| Compound | Functional | Remark | Zero-frequency dielectric constant |
|---|---|---|---|
| a-Se$_{63}$Ge$_{25}$S$_{12}$ | ML-r2SCAN | a learned potential made the glass | 7.18 |
| a-S$_{64}$Ge$_{24}$Se$_{12}$ | ML-r2SCAN | a learned potential made the glass | 5.68 |
| a-WO$_3$-CaO (29 mol% CaO, balance WO$_3$) | ML-r2SCAN | a learned potential made the glass | 10.1 |
| a-ZrO$_2$-TeO$_2$ (47 mol% TeO$_2$, balance ZrO$_2$) | ML-r2SCAN | a learned potential made the glass | 18.8 |
| a-H$_{37}$N$_{31}$Ni$_{20}$C$_{12}$ (2.335 g/cc) | ML-r2SCAN | a learned potential made the glass | 9.5 |
| a-Sb$_{27}$Se$_{26}$Te$_{24}$Ga$_{23}$ | ML-r2SCAN | a learned potential made the glass | 24.3 |
| a-Ge$_{62}$Si$_{38}$ | ML-r2SCAN | a learned potential made the glass | 18.1 |
| a-H$_{49}$Ge$_{25}$Si$_{19}$O$_7$ (2.284 g/cc) | ML-r2SCAN | a learned potential made the glass | 12.0 |
| amorphous Al62Ca21Ge17 oxide | ML-r2SCAN | a learned potential made the glass | 9.2 |
| a-Ag$_{39}$Se$_{37}$Te$_{24}$ | ML-r2SCAN | a learned potential made the glass | 25.7 |
| a-In$_2$O$_3$-GeO$_2$ (44.9 mol% In$_2$O$_3$, balance GeO$_2$) | ML-r2SCAN | a learned potential made the glass | 13.2 |
| a-In$_2$O$_3$-Ga$_2$O$_3$-GeO$_2$ (25.9 mol% Ga$_2$O$_3$ and 14.8 mol% GeO$_2$, balance In$_2$O$_3$) | ML-r2SCAN | a learned potential made the glass | 14.4 |
| a-Te$_{46}$S$_{35}$Ge$_{19}$ | ML-r2SCAN | a learned potential made the glass | 15.7 |
| a-Sb$_{50}$Se$_{34}$As$_{16}$ | ML-r2SCAN | a learned potential made the glass | 33.5 |
| a-Se$_{63}$Si$_{20}$Sn$_{17}$ | ML-r2SCAN | a learned potential made the glass | 12.9 |
| a-S$_{41}$Ge$_{26}$P$_{22}$Se$_{11}$ | ML-r2SCAN | a learned potential made the glass | 9.5 |
| amorphous Ge49Se39Te12 | ML-r2SCAN | a learned potential made the glass | 23.1 |
| amorphous In21Se63Te16 | ML-r2SCAN | a learned potential made the glass | 20.7 |
| a-SiO$_2$-Na$_2$O-ZrO$_2$ (21.1 mol% ZrO$_2$ and 11.1 mol% Na$_2$O, balance SiO$_2$) | ML-r2SCAN | a learned potential made the glass | 6.90 |
| amorphous La68Hf28Zr4 oxide | ML-r2SCAN | a learned potential made the glass | 24.3 |
| a-HfO$_2$-SiO$_2$-Al$_2$O$_3$ (29.5 mol% SiO$_2$ and 5.3 mol% Al$_2$O$_3$, balance HfO$_2$) | ML-r2SCAN | a learned potential made the glass | 12.4 |
| amorphous Hf42Al31Si27 oxynitride with 50% N | ML-r2SCAN | a learned potential made the glass | 14.6 |
| amorphous Al$_2$O$_3$/Ta$_2$O$_5$-doped HfO$_2$ (10.3 mol% Al$_2$O$_3$ and 4.6 mol% Ta$_2$O$_5$) | ML-r2SCAN | a learned potential made the glass | 17.6 |
| a-Ge$_{39}$Ga$_{29}$Te$_{20}$S$_{12}$ | ML-r2SCAN | a learned potential made the glass | 19.1 |
| amorphous Y68Nb19Si13 oxynitride with 50% N | ML-r2SCAN | a learned potential made the glass | 21.6 |
| a-Sn$_{0.44}$In$_{0.28}$Ga$_{0.28}$O$_{1.72}$ | ML-r2SCAN | a learned potential made the glass | 14.4 |
| amorphous B$_2$O$_3$-doped SiO$_2$ (19.8 mol% B$_2$O$_3$) | ML-r2SCAN | a learned potential made the glass | 3.64 |
| a-Te$_{59}$Sb$_{35}$Sn$_6$ | ML-r2SCAN | a learned potential made the glass | 41.8 |
| amorphous Ba57H30N13 at 1.900 g/cm³ | ML-r2SCAN | a learned potential made the glass | 15.2 |
| amorphous Al73Si21Zn6 oxide | ML-r2SCAN | a learned potential made the glass | 7.7 |
| a-Se$_{46}$Ge$_{29}$Ga$_{25}$ | ML-r2SCAN | a learned potential made the glass | 16.4 |
| amorphous Y$_2$O$_3$/B$_2$O$_3$-doped SiO$_2$ (8.3 mol% Y$_2$O$_3$ and 2.2 mol% B$_2$O$_3$) | ML-r2SCAN | a learned potential made the glass | 5.36 |